Approximate values: calculated results with some random noise added.

Approximate r²SCAN with HSE06 band edges Schottky barrier Φ_p for IrSn2 on Ge(111) (remark: this method failed its lab check): about 0.31 eV.
When H as an interstitial at the interface of Ge on Si(110) (1.59×10¹⁴ per cm²) is treated with approximate r²SCAN, the energy of the interstitial configuration at the interface, measured from the primary interface site is 0.00 eV.
If approximate r²SCAN is used for beryllium hopping between interstitial positions in α-quartz SiO2 (doubly positive), the resulting migration barrier along [0 0 1] is about 0.22 eV.
Going by approximate r²SCAN, the activation energy of diffusion for diffusion of the W_Rh-V_Rh complex in Rh should be about 4.4 eV.
For Fm-3m YSb(100) on R-3c TeO3(12-32) (remark: this method failed a lab check: work of separation), the approximate r²SCAN+rVV10 ideal work of separation is about 3.02 J/m2.
In this work, the ΔE_v (In0.5Al0.5As relative to In0.5Ga0.5As) for the interface of In0.5Al0.5As on In0.5Ga0.5As(001) at the approximate HSE06 level is about -0.1 eV.
For an interfacial B_Ge or B_Si defect in the Si0.75Ge0.25/Si(110) heterostructure (1.19×10¹⁴ per cm²) (remark: the alloy is an ordered stand-in), the solute segregation energy ΔE_seg referenced to a bulk-like site in Si expected from approximate r²SCAN is about -0.11 eV.
We report the approximate dielectric-dependent hybrid+SOC ΔE_v (BaSnO3 relative to KTaO3) for the BaSnO3/KTaO3 heterojunction grown on PrScO3(001) as about -0.46 eV.
Question: For a Σ9(221) boundary in molybdenum with its spacious atomic site left vacant, what is the GB segregation energy E_seg per defect in approximate r²SCAN (Ansatz, on a learned potential's structure, coarse mesh)? Answer: -0.6 eV.
The approximate r²SCAN (VASP, relaxed) functional places the change in electron Schottky barrier height for a-Ni0.50Si0.50/Si (contact sample 2, dopant: Sn_Si, plane 4, site 1, NN: 4 Si) at 0.04 eV.
Question: For a vacancy of F next to a vacancy of F in CaF2 (Fm-3m), what is the E(+2/+1) - E_VBM in approximate PBE0? Answer: about 7.31 eV.
Evaluating the ΔE_v (SiS2 relative to Y2SiO5) for Ibam SiS2(100) on C2/c Y2SiO5(11-1) with approximate r²SCAN+rVV10 with HSE06 band edges gives about 1.11 eV.
Note that the approximate r²SCAN segregation energy at the most favourable site for the Ti(Sn) alloy at 600 K is about -0.3 eV.
Note on YScO3(110) grown on Nb2O5(100): ΔE_c (YScO3 relative to Nb2O5) with approximate r²SCAN+rVV10 with HSE06 band edges is 2.86 eV.
Result for HfSeS on HfSSe (remark: this method failed a lab check: barrier for holes), approximate r²SCAN+rVV10 with HSE06 band edges level, ΔE_v (HfSSe relative to HfSeS): about 0.2 eV.
The approximate HSE06 prediction for the binding energy of the complex (positive means attraction) for (C_O-Ge_In)⁺⁵ from C_O⁺⁴ + Ge_In⁺¹ of a carbon dopant on an oxygen site complexed with a germanium dopant on an indium site in bixbyite In2O3 (remark: the host may rearrange around C_O–Ge_In(+5); C_O–Ge_In(+5) may not be converged; the host may rearrange around C_O(+4)) is -0.3 eV.
